Surrogate-model predictions

Within ML-estimated r2SCAN+rVV10, the P3$_{1}$21 BaZnO$_{2}$(01$\bar{1}$2)/I$\bar{4}$2d MgGeAs$_{2}$(001) interface is found to have a W$_{sep}$ of 1.3 J m-2. Within ML-estimated r2SCAN+rVV10, the Pm$\bar{3}$m LaSn$_{3}$(100)/Cmcm V$_{2}$B$_{3}$(010) interface is found to have a W$_{sep}$ of 3.3 J m-2. Within ML-estimated r2SCAN+rVV10, the I4/mmm In(001)/Pnnm FeSe$_{2}$(001) interface (remark: this method failed a lab check: work of separation) is found to have a W$_{sep}$ of 1.3 J m-2. the Cmcm ZrSi$_{2}$(010)/P6$_{3}$/mcm Ta$_{5}$N$_{6}$(10$\bar{1}$0) interface was studied in ML-estimated r2SCAN+rVV10, where its W$_{sep}$ equals 4.6 J m-2. Within ML-estimated r2SCAN+rVV10, Pm-3m ScPt(111) on Fm-3m TbAs(100) is found to have a W$_{sep}$ of 1.9 J m-2. the C2/m TiO(20$\bar{1}$)/P$\bar{1}$ Mg$_{2}$V$_{2}$O$_{7}$(001) interface was studied in ML-estimated r2SCAN+rVV10 (remark: this method failed a lab check: work of separation), where its W$_{sep}$ equals 1.9 J m-2.